Surrogate-model predictions

ML-predicted r2SCAN+rVV10 gives V₃Ge(111) [Pm3̄n] on top of tantalum ditelluride (201̄) [C2/m] a separation work of 2.2 J m⁻². ML-predicted r2SCAN+rVV10 predicts that praseodymium(0001) [P6₃/mmc] on top of copper indium diselenide (101) [I4̄2d] (remark: this method failed a lab check: work of separation) has a separation work of 2.3 J m⁻².